{"compound": "Sc2Mn2AgSe5", "space_group": "P4/mmm", "method": "ML-r2SCAN+rVV10", "E_f [eV/atom]": -1.23}
{"compound": "Ti2Pt3Ag", "space_group": "Pmma", "method": "ML-r2SCAN", "plasma frequency [eV]": 3.42}
{"compound": "ordered As2Se1.5S1.5", "space_group": "P2/m", "method": "ML-r2SCAN+rVV10", "effective mass (holes) [m_e]": 0.70}
{"compound": "chromium", "space_group": "Im-3m", "system": "isolated Ba impurity", "method": "ML-r2SCAN", "impurity solution energy relative to its pure element [eV]": 6.54}
{"compound": "AgIn2NS2", "space_group": "I-4m2", "method": "ML-HSEsol", "static relative permittivity": 11.1}
{"compound": "MnY6Ga", "space_group": "P4/mmm", "method": "ML-r2SCAN", "shear modulus of elasticity [GPa]": 29.4}
{"compound": "fluorapatite (calcium fluoride phosphate)", "system": "at 300 kelvin", "method": "ML-r2SCAN", "monoisotopic lattice thermal conductivity [W/(m K)]": 1.43}
{"compound": "Si0.875Ge0.125/Si0.6875Ge0.21875Sn0.09375 on GaAs(001)", "method": "ML-HSE06+SOC", "remark": "this method failed a lab check", "valence-band offset (first layer minus the second layer) [eV]": -0.13}
{"compound": "Pnma Ca2Sn(100)/F-43m ZnS(110) interface", "method": "ML-r2SCAN+rVV10", "remark": "this method failed a lab check", "work of interfacial separation [J m⁻²]": 1.05}
{"compound": "BaLaAl18Co4", "space_group": "P6/mmm", "method": "ML-r2SCAN", "remark": "without LO-TO splitting", "highest Γ-point phonon frequency [cm⁻¹]": 454}
{"compound": "TiN(110)–MoSSe monolayer (Se side down) interface", "method": "ML-r2SCAN+rVV10", "unrelaxed interfacial cleavage energy [J m⁻²]": 1.11}
{"compound": "Ba4Li14La2CeO16", "space_group": "P1", "method": "ML-r2SCAN", "effective mass (holes) [m_e]": 4.6}
{"compound": "CoBa/amorphous ZrO2", "method": "ML-r2SCAN", "remark": "a learned potential made the glass; this method failed a lab check", "effective work function of the metal on the dielectric [eV]": 3.54}
{"compound": "P21/m HfSe3(001) on R-3c LaAlO3(10-14)", "method": "ML-r2SCAN+rVV10 with HSE06 band edges", "valence-band offset (film minus the substrate) [eV]": 1.52}
{"compound": "Cs2PPbCl2F5", "space_group": "P-1", "method": "ML-r2SCAN+rVV10", "electron effective mass [m_e]": 1.30}
{"compound": "Al3Sc(111)/HfO2(100) (polar orthorhombic hafnia type) interface", "method": "ML-r2SCAN+rVV10 with HSE06 band edges", "n-type SBH [eV]": 1.63}
{"compound": "Cs3Sr3SbAs2", "space_group": "P-62m", "method": "ML-r2SCAN+rVV10", "electron effective mass [m_e]": 0.28}
{"compound": "FeSi4As4", "space_group": "P1", "system": "Se on As's site", "method": "ML-HSE06", "remark": "further charges may be stable", "transition level ε(0/1−) measured from the VBM [eV]": 1.79}
{"compound": "NbV3Mo6", "space_group": "P-1", "method": "ML-r2SCAN", "estimated band gap [eV]": 0.00}
{"compound": "TaIn4Mg3", "space_group": "P4/mmm", "system": "neutral vacancy on the magnesium sublattice, Mg-rich regime", "method": "ML-r2SCAN", "formation energy E_f [eV]": 0.42}
{"compound": "(101) Na5WSbSe2S6 surface", "space_group": "P2", "method": "ML-r2SCAN+rVV10", "E_surf [J m⁻²]": 0.30}
{"compound": "PtIn2MoO8", "space_group": "Cmmm", "method": "ML-r2SCAN+U", "E_f [eV/atom]": -1.57}
{"compound": "Gd8Sc8CuRh2", "space_group": "R3m", "system": "neutral vacancy on the scandium sublattice, Sc-rich regime", "method": "ML-r2SCAN", "formation energy E_f [eV]": 1.36}
{"compound": "ZnO/Al0.3125Ga0.6875N on AlN(0001)", "method": "ML-HSE06+SOC", "remark": "this method failed a lab check", "valence-band offset (first layer minus the second layer) [eV]": 0.38}
{"compound": "La10MnBeTe8", "space_group": "I4_1/amd", "method": "ML-r2SCAN+rVV10", "plasma frequency [eV]": 2.08}
{"compound": "LaFeSi3", "space_group": "I4mm", "method": "ML-r2SCAN", "ρ(300 K) [uOhm cm]": 35.1}
{"compound": "MoSF", "space_group": "F-43m", "method": "ML-r2SCAN", "electron effective mass [m_e]": 0.78}
{"compound": "Bi2InO4Cl", "space_group": "C2/m", "method": "ML-r2SCAN+rVV10", "electron effective mass [m_e]": 0.39}
{"compound": "(411) ordered In0.25Al0.75P surface", "space_group": "P-43m", "method": "ML-r2SCAN+rVV10", "E_surf [J m⁻²]": 1.28}
{"compound": "(001) KSrP surface", "space_group": "P4/nmm", "method": "ML-r2SCAN+rVV10", "ionization potential [eV]": 2.34}
{"compound": "Zr3Ru4Ba", "space_group": "Im-3m", "method": "ML-r2SCAN+rVV10", "estimated band gap [eV]": 0.00}
{"compound": "Ca3MgSnTe5", "space_group": "Imm2", "system": "N on Te's site", "method": "ML-r2SCAN with HSE06 band edges", "remark": "further charges may be stable", "transition level ε(0/1−) measured from the VBM [eV]": 0.00}